{"compound": "C5H4CdSr10", "space_group": "P1", "method": "ML-r²SCAN+rVV10", "Debye-averaged speed of sound [km/s]": 2.43}
{"compound": "C22H30NiN4O12", "space_group": "P-1", "method": "ML-r2SCAN", "non-SOC r2SCAN band gap [eV]": 2.31}